| Crystal | Symmetry | System | Method | Remark | Result |
|---|---|---|---|---|---|
| stannite SnFeCu2Te4 | - | substitutional N on the Te site | ML-r2SCAN+rVV10 with HSE06 band edges | further charges may be stable | acceptor ionization energy (0/−) 0.04 eV |
| Ba3As4 | Fdd2 | - | ML-r2SCAN and r2SCAN+rVV10 | - | ε∞ 9.6 |
| Nb3Os on SiGe(001) | - | - | ML-DFT-r2SCAN | - | specific interface energy γi 0.54 J/m² |
| Mn2PdAl | I4/mmm | - | ML-DFT-r2SCAN | - | shear modulus G 53 GPa |